Machine-learning estimates, not calculations

According to surrogate r2SCAN+rVV10, a film of PaN(100) on SrPd5(10-10) has a work of separation of 4.07 J/m2. At the surrogate r2SCAN+rVV10 level, a film of BaSe(100) on TlBiTe2(10-14) shows a work of separation of 0.68 J/m2. At the surrogate r2SCAN+rVV10 level, a film of Pt3Ge2(100) on NdZn(110) shows a work of separation of 3.35 J/m2. At the surrogate r2SCAN+rVV10 level, a film of Hf(0001) on TaTe2(20-1) shows a work of separation of 1.9 J/m2. At the surrogate r2SCAN+rVV10 level, Pm-3m LuPd(110) on P6422 TaSi2(0001) shows a work of separation of 3.04 J/m2. According to surrogate r2SCAN+rVV10, Cu(001) on LiF(001) (rock salt structure) (remark: this method failed a lab check: a work of adhesion's change between two substrates) has a work of separation of 0.37 J/m2. According to surrogate r2SCAN+rVV10, a film of HoS(100) on SiC(100) (F-43m) (remark: this method failed a lab check: work of separation) has a work of separation of 2.51 J/m2. At the surrogate r2SCAN+rVV10 level, Cmcm ZrTe5(021) on P-4m2 HgCdTe2(100) [zincblende (110)] (remark: this method failed a lab check: work of separation) shows a work of separation of 0.2 J/m2. At the surrogate r2SCAN+rVV10 level, a film of ZrGeTe4(010) on Rb2PtS2(011) shows a work of separation of 0.26 J/m2. According to surrogate r2SCAN+rVV10, Cmcm SrSn(010) on P-31m Ta2N(0001) has a work of separation of 1.86 J/m2. At the surrogate r2SCAN+rVV10 level, a film of NdCd(111) on body-centered cubic W(111) shows a work of separation of 3.37 J/m2. At the surrogate r2SCAN+rVV10 level, a film of BiOF(001) on BaSe(100) shows a work of separation of 0.45 J/m2.